Output of a DFT surrogate for known or invented materials:

ML-r²SCAN gives amorphous Y37Mg31Hf26La6 oxynitride with 67% N (remark: a learned potential made the glass) a static dielectric constant of 20.5.